Machine-learning estimates, not calculations

crystal, system, method, remark, E(0/-) - E_VBM [eV]
silicon, pair made of a substitutional Au impurity and a substitutional Ag impurity (Au(Si)–Ag(Si)), ML-HSE06, shallow levels aren't counted, 0.69